crystal & space group & functional & conduction-band effective mass [m0] \\
\hline
Rb$_2$PdF$_6$ & P6$_3$mc & ML-r2SCAN+U & 7.9 \\